Values estimated by a neural network for known or invented materials (not calculations):

Y2ZrSbTe6 (Cc) / ML-r2SCAN+rVV10 / bulk modulus 33.9 GPa
Sn4Pt (I4_1/acd) / ML-r²SCAN / bulk modulus 75 GPa
Mg2RhGa (P63/mmc) / ML-LDA / bulk modulus 94 GPa
InZnRh2 (Fm-3m) / ML-r²SCAN / bulk modulus 184 GPa